orthorhombic RbAgCl2 (Cmcm) was studied in ML-r2SCAN + spin-orbit coupling, where its conduction spin splitting coefficient α equals 0.0000 eV Å.
Within ML-r2SCAN+rVV10, Ta2AlC (0001) deposited on FePt (100) is found to have a shortest distance across of 2.56 Å.